According to ML-DFT-r2SCAN, the neutral Bi vacancy (VBi) in Bi2Pt3S2 (C2/m) (Bi-rich) has a formation energy of 1.32 eV.
According to ML-r2SCAN+rVV10, the neutral Mg vacancy (VMg) in Bi5Ca3Mg (P63/mcm) (Mg-rich) has a formation energy of 1.24 eV.
At the ML-DFT-r2SCAN level, a neutral Pd vacancy in CaPd3Bi3 (Ima2) (Pd-rich) shows a formation energy of 0.51 eV.
At the ML-r2SCAN+rVV10 level, a neutral Ag vacancy in Ag2Al2SnS6 (C2/m) (Ag-rich) shows a formation energy of 1.06 eV.
At the ML-DFT-r2SCAN level, a neutral N vacancy in MgIn16N16 (P3m1) (N-rich) shows a formation energy of -0.07 eV.
At the ML-DFT-r2SCAN level, a neutral Sr vacancy in SrPdSi3 (I4mm) (Sr-rich) shows a formation energy of 3.57 eV.
At the ML-DFT-r2SCAN level, the neutral Mg vacancy (VMg) in Ca3Ir10La3Mg (Immm) (Mg-rich) shows a formation energy of 2.18 eV.
At the ML-DFT-r2SCAN level, the neutral O vacancy (VO) in Al3Cr4O12Ti (R-3) (O-rich) shows a formation energy of 5.89 eV.